# Approximate values from a learned model (not first-principles results)

When Zr(0001) on Ga2O3(010) (β-gallia structure) is calculated with ML-r²SCAN+rVV10 (remark: this method failed a lab check), the work of separation W_sep is 3.85 J/m2.